Properties predicted by machine learning for possibly hypothetical materials:

When monoclinic Cs3Sr2SbS6 (C2/m) is calculated with ML-r2SCAN shifted to the HSE06 gap, the refractive index n (λ = 589 nm) is 2.4.
We ran ML-r2SCAN+rVV10 shifted to the HSE06 gap on orthorhombic Np2OBr8 (Immm) and found that its refractive index n (λ = 589 nm) is 2.4.
We ran ML-r2SCAN shifted to the HSE06 gap on monoclinic AsGaIr2S6 (P21/m) and found that its refractive index n (λ = 589 nm) is 3.8.
When monoclinic Li8Cu5O10 (Cm) is calculated with ML-r2SCAN shifted to the HSE06 gap, the refractive index n (λ = 589 nm) is 2.4.
We ran ML-r2SCAN+U shifted to the HSE06 gap on triclinic MnCr2(AsO4)3 (P-1) and found that its refractive index n (λ = 589 nm) is 2.0.
We ran ML-r2SCAN shifted to the HSE06 gap on Ag2AlBiS4 (P1) and found that its refractive index n (λ = 589 nm) is 3.0.
We ran ML-r2SCAN shifted to the HSE06 gap on tetragonal Mg2RuO4 (P4122) and found that its refractive index n (λ = 589 nm) is 2.1.
When orthorhombic SrYAgSe3 (Pnma) is calculated with ML-r2SCAN+rVV10 shifted to the HSE06 gap, the refractive index n (λ = 589 nm) is 2.8.
When tetragonal RbSb(SF)2 (I4/m) is calculated with ML-r2SCAN shifted to the HSE06 gap, the refractive index n (λ = 589 nm) is 2.1.
We ran ML-r2SCAN+rVV10 shifted to the HSE06 gap on monoclinic K2CaUSe4 (P2/m) and found that its refractive index n (λ = 589 nm) is 2.3.
When As2N3Cl25 (R-3) is calculated with ML-r2SCAN+rVV10 shifted to the HSE06 gap, the refractive index n (λ = 589 nm) is 2.0.
We ran ML-r2SCAN shifted to the HSE06 gap on orthorhombic Rb2HNd(BO3)2 (Pbcm) and found that its refractive index n (λ = 589 nm) is 1.7.
We ran ML-r2SCAN+rVV10 shifted to the HSE06 gap on rhombohedral LaZnGeBr (R-3m) and found that its refractive index n (λ = 589 nm) is 3.9.
We ran ML-r2SCAN+rVV10 shifted to the HSE06 gap on monoclinic Cs6BrCl5 (C2/m) and found that its refractive index n (λ = 589 nm) is 1.6.
We ran ML-r2SCAN shifted to the HSE06 gap on rhombohedral NpCd3As3 (R-3) and found that its refractive index n (λ = 589 nm) is 4.1.
When trigonal KCdScCl6 (P-31c) is calculated with ML-r2SCAN+rVV10 shifted to the HSE06 gap, the refractive index n (λ = 589 nm) is 1.7.